Rough figures, taken from calculations and perturbed at random.

If approximate DFT (r2SCAN) is used for Sn in W at 550 K, the resulting ΔE_seg (deepest site) is about -1.52 eV.
With the approximate HSE06 (VASP, unrelaxed) functional, the E_seg relative to the bulk for S for Ge in plane 3 (site 3, with 1 Ti, 1 Ge and 2 Si as neighbours) at a contact of amorphous Ti0.62(Si,Ge)0.38 on Si0.5Ge0.5, sample 3 works out to about -1.68 eV.
Approximate r2SCAN with HSE06 band edges predicts the hole Schottky barrier for the Eu–ZnTe(110) interface (remark: this method failed a lab check: a barrier's change between two contacts on one III–V crystal; this method failed a lab check: a barrier's change between two nitrides or other such compounds on Si or Ge) to be about 1.3 eV.
Note on Cu as an interstitial at the interface of AlAs on GaAs(001) (1.56×10¹⁴ per cm²): dopant energy in bulk AlAs relative to bulk GaAs with approximate DFT (r2SCAN) is about -0.18 eV.
For a complex of substitutional Al on the Hf site and substitutional S on the O site (Al_Hf–S_O) in monoclinic HfO₂ (P2₁/c) (remark: a level of Al_Hf–S_O may be missing), approximate hybrid DFT (HSE06) gives the metastable E(+/0) - E_VBM as about 2.66 eV.
If approximate r2SCAN+rVV10 with HSE06 band edges is used for I4mm Pb2ZrTiO6(110) [perovskite (100)] on C2/c Li3TaO4(001), the resulting CBO (Pb₂ZrTiO₆ − Li₃TaO₄) is about -2.09 eV.
Approximate DFT (r2SCAN) puts the energy on the Ga site in the first atomic layer of GaAs relative to the main interface site for the B-on-Ga or B-on-In substitutional defect at the interface of In₀.₂₅Ga₀.₇₅As on (001) GaAs (1.56×10¹⁴ per cm²) at 0.12 eV.
The approximate PBE0 data give the E(+/0) - E_VBM for a complex of substitutional As on the Si site and substitutional Ga on the Si site (As_Si–Ga_Si) in quartz (SiO₂) (P3₂21) as 0.67 eV.
For a system consisting of the Al₀.₆₂₅Ga₀.₃₇₅Sb/Al₀.₃₁₂₅Ga₀.₆₈₇₅Sb heterojunction, strained to GaSb (001), the approximate HSE06 + SOC CBO (Al₀.₃₁₂₅Ga₀.₆₈₇₅Sb − Al₀.₆₂₅Ga₀.₃₇₅Sb) is -0.1 eV.
This section concerns interstitial O (Oᵢ) diffusion in cubic InP (F4̄3m, zinc-blende, q=0), whose migration energy (Em) for three-dimensional transport in approximate DFT (r2SCAN) is about 2.5 eV.
Evaluating the ΔE_seg (deepest site) for C in Rh at 550 K with approximate DFT (r2SCAN) gives about -1.02 eV.
Turning to the Mg-on-Ga or Mg-on-In substitutional defect at the interface of In₀.₂₅Ga₀.₇₅N on (0001) GaN (2.85×10¹⁴ per cm²), the approximate hybrid DFT (HSE06) segregation energy from bulk GaN amounts to -0.1 eV.
Approximate DFT (r2SCAN) predicts the E(3+/+) - E_VBM for a complex of substitutional Si on the Y site and a native O interstitial (Si_Y–Oᵢ) in bixbyite Y₂O₃ (remark: the host may rearrange around Si_Y–O_i(+3)) to be about -0.46 eV.
The short answer is that the approximate hybrid DFT (HSE06) metastable E(0/-) - E_VBM for N on C's site next to Si on C's site in 4H-SiC (P63mc) is 3.19 eV.
The energy at the top of the highest solute-atom jump obtained with approximate DFT (r2SCAN) for diffusion of Se-site Cl via Se vacancies in hexagonal WSe₂ (P6₃/mmc, bulk 2H, q=+1) is 2.98 eV.
